ML estimates for real and hypothetical materials (not first-principles results):

## Zr₃Ir/Si(110) interface
ML-DFT (r2SCAN) results
interface energy: -0.37 J/m²

## ZrGe₂/Ge(110) interface
ML-DFT (r2SCAN) results
interface energy: 1.03 J/m²